# ML estimates for possibly hypothetical materials (not calculations)

| formula | symmetry | method | plasma frequency [eV] |
|---|---|---|---|
| SrMgAgZn | Amm2 | ML-r2SCAN meta-GGA | 4.66 |